However they are worded, all statements below give machine-learned estimates of the named method's results, not calculations or measurements. Some random noise has been added.

Checked the ML-predicted r2SCAN interfacial segregation energy (energy at the preferred interface site, taking the semiconductor interior as zero) for Pd at an interstitial site at the plane of contact between Pd and Si (110) (remark: an idealized interface) and got -1.9 eV.
The ML-predicted r2SCAN functional places the segregation energy (negative when the best interface site is more stable than a site inside the semiconductor) for the Zr5Pb3 (relaxed from COD 1522609)/Si (001) interface with Te on a host lattice site (remark: an idealized interface) at -2.24 eV.
Next is an interface between La and Si (111) containing substitutional Mg (remark: an idealized interface), where ML-predicted r2SCAN puts the best-site segregation energy at about -1.98 eV.
Estimated bulk-to-interface transfer energy (dopant energy at the best interface site minus that in the semiconductor) for the Al interstitial in the interfacial region of PdGa5 (relaxed from COD 1522867)/Si (001) (remark: an idealized interface) (ML-predicted r2SCAN): about -1.8 eV.
ML-predicted r2SCAN segregation energy per dopant atom for the Mg2La/Si (111) interface with interstitial Pd (remark: an idealized interface): -2.06 eV.
If you need the best-site segregation energy for the Nb3Rh (relaxed from COD 1538197)/Si (001) heterointerface hosting substitutional S on the Si site (remark: an idealized interface), ML-predicted r2SCAN gives -2.0 eV.
For a system consisting of one Zn atom in place of a host Si atom at the interface that Si (001) forms with HfN (remark: an idealized interface), the ML-predicted r2SCAN interfacial dopant segregation energy is -1.2 eV.
Next is an interstitial Mn atom located at the Si (110)/Y2Au boundary (remark: an idealized interface), where ML-predicted r2SCAN puts the segregation energy (energy change on moving the dopant from inside the semiconductor to its most stable interface site) at -2.0 eV.
With exchange and correlation described by ML-predicted r2SCAN, the segregation energy (energy change on moving the dopant from inside the semiconductor to its most stable interface site) for an interface between Y (hcp) and SiGe (001) containing Ag at an interstitial site (remark: an idealized interface) is about -3.2 eV.
For the In_Ge substitutional defect at the interface of Ge (001) with an overlayer of NiAs (remark: an idealized interface), we find the ML-predicted r2SCAN best-site segregation energy (interface minus semiconductor interior) to be -1.2 eV.
Within ML-predicted r2SCAN, the interfacial segregation energy for the Co_i defect located at the Si (111)/Rh boundary (remark: an idealized interface) comes to about -2.0 eV.
Q: What is the ML-predicted r2SCAN segregation energy (energy change on moving the dopant from inside the semiconductor to its most stable interface site) for N occupying one Si site at the interface that Si (110) forms with Ru (remark: an idealized interface)? A: -2.95 eV.
Density functional theory with ML-predicted r2SCAN puts the bulk-to-interface segregation energy for CuAl on Si (111) with an interstitial Na atom at the interface (remark: an idealized interface) at about -1.1 eV.
Estimated interfacial segregation energy for the Ga-on-Si substitution where a-Sc0.6La0.4O1.5 meets Si (001) (remark: an idealized interface; a learned potential made the glass) (ML-predicted r2SCAN): -0.33 eV.
If ML-predicted r2SCAN is used for one Sn atom in place of a host Si atom in the interfacial region of IrSi/Si (110) (remark: an idealized interface), the resulting best-site segregation energy is -0.27 eV.
Note on an interface between Ca and Si (110) containing one C atom in place of a host Si atom (remark: an idealized interface): segregation energy per dopant atom with ML-predicted r2SCAN is -1.2 eV.
The predicted dopant segregation energy (best interface site relative to the semiconductor interior, negative if the interface is preferred) for the Zn_i defect at the interface of Mo3P on Si (111) (remark: an idealized interface), using ML-predicted r2SCAN, is -1.59 eV.
Property: segregation energy per dopant atom; system: an interface between Ni4B3 (relaxed from COD 1510942) and Si (001) containing C on a host lattice site (remark: an idealized interface); ML-predicted r2SCAN value: -0.6 eV.
